Neural-network predictions for known or invented materials:

Compound  Space group  Theory  Remark  Result
(0001) WMo₃N₆ surface  #162  ML-DFT (r2SCAN)  -  surface formation energy 1.5 J m-2
lanthanum tantalum germanium oxide glass (La₀.₅₈Ta₀.₂₂Ge₀.₂O₁.₈₂)  -  ML-r2SCAN+rVV10  a learned potential made the glass  modulus of elasticity in tension 83 GPa